Q: What does ML-DFT (r2SCAN) give for Co₃Rh₂Y₂₅Zn₂₀ in P4̄2₁c?
A: The interband ε_2 at 0.75 eV is 42.3.

Q: What does ML-DFT (r2SCAN) give for AlScTiY in F4̄3m?
A: The interband ε_2 at 0.75 eV is 33.9.